manganese aluminum oxide (Mn3AlO) (Immm, #71)
functional: ML-DFT-r2SCAN
formation energy per atom: -0.9 eV atom⁻¹